Machine-learning estimates, not calculations

Within estimated HSE06, the nearest-neighbour pair of Nb on the Hf sublattice and one W atom in place of a host Hf atom in monoclinic HfO2 (space group P21/c) (remark: shallow levels aren't counted) is found to have a 0/-1 ionization level above the VBM of 4.49 eV.